At the ML-r2SCAN level, Sr6Sm2Tl3AsN2 (space group P4/mmm, No. 123) shows a cohesion energy of 3.53 eV per atom. According to ML-r2SCAN, TmHfAg2Sn3 (space group P1, No. 1) has a cohesion energy of 4.02 eV per atom. According to ML-r2SCAN, MgCr2Pd9 (space group P4/mmm) has a cohesion energy of 4.07 eV per atom. At the ML-r2SCAN level, CsTaP2 (space group C2/c, No. 15) shows a cohesion energy of 4.49 eV per atom.